Estimates for ideal, clean interfaces

Q: What does ML-predicted r²SCAN+rVV10 give for tetragonal Sr<sub>2</sub>Nb<sub>5</sub>O<sub>9</sub>(001) with a hexagonal beryllium(0001) overlayer?
A: The interfacial work of separation is 1.44 J/m2.

Q: What does ML-predicted r²SCAN+rVV10 give for orthorhombic La<sub>3</sub>TaO<sub>7</sub>(110) with a hexagonal SrAgP(0001) overlayer?
A: The interfacial work of separation is 2.1 J/m2.

Task: estimate the ML-predicted r²SCAN+rVV10 result for hexagonal tantalum disilicide (10-10) with a rutile iridium oxide (110) overlayer.
Answer: interfacial work of separation 3.95 J/m2

Q: What does ML-predicted r²SCAN+rVV10 give for Pm-3m ThRh3(111) on R-3m Pt2Te3(0001)?
A: The interfacial work of separation is 2.06 J/m2.

Q: What does ML-predicted r²SCAN+rVV10 give for cubic germanium(111) with a 4H-CdBr<sub>2</sub>(0001) [4H polytype] overlayer?
A: The interfacial work of separation is 0.35 J/m2.

Q: What does ML-predicted r²SCAN+rVV10 give for tetragonal barium calcium tungstate (110) with an orthorhombic osmium diphosphide (101) overlayer?
A: The interfacial work of separation is 1.55 J/m2.

Q: What does ML-predicted r²SCAN+rVV10 give for orthorhombic hafnium disilicide (010) with a fcc palladium(111) overlayer?
A: The interfacial work of separation is 4.66 J/m2.

Task: estimate the ML-predicted r²SCAN+rVV10 result for Im-3m Nb(110) on Fd-3m LaMg2(110).
Answer: interfacial work of separation 2.4 J/m2

Task: estimate the ML-predicted r²SCAN+rVV10 result for Hf(0001) on SrVO3(110) (cubic perovskite structure) (remark: this method has passed no lab check, and failed one on pairs that react).
Answer: interfacial work of separation 3.21 J/m2

Task: estimate the ML-predicted r²SCAN+rVV10 result for perovskite potassium magnesium hydride (110) with an AlB2-type ytterbium disilicide (10-11) overlayer (remark: this method failed a lab check: work of separation).
Answer: interfacial work of separation 1.06 J/m2

Task: estimate the ML-predicted r²SCAN+rVV10 result for Pm-3m ZrRh3(110) on I4/mmm Bi2O2Se(103) (remark: this method failed a lab check: work of separation).
Answer: interfacial work of separation 2.15 J/m2

Task: estimate the ML-predicted r²SCAN+rVV10 result for Ibam V6Si5(010) on Pm-3m TaIr3(100).
Answer: interfacial work of separation 5.52 J/m2

Task: estimate the ML-predicted r²SCAN+rVV10 result for cobalt aluminide (110) on top of gallium oxide (010) (β-gallia structure) (remark: this method failed a lab check: a work of adhesion's change between two substrates).
Answer: interfacial work of separation 2.61 J/m2

Task: estimate the ML-predicted r²SCAN+rVV10 result for Pm-3m PdCu3(110) on P4/mbm Hf3Si2(100).
Answer: interfacial work of separation 4 J/m2

Task: estimate the ML-predicted r²SCAN+rVV10 result for rhombohedral iridium trifluoride (10-11) with a bcc niobium(110) overlayer (remark: this method failed a lab check: work of separation).
Answer: interfacial work of separation 4.5 J/m2

Q: What does ML-predicted r²SCAN+rVV10 give for cubic SrHg(100) with a C15 YRh<sub>2</sub>(100) overlayer?
A: The interfacial work of separation is 2.28 J/m2.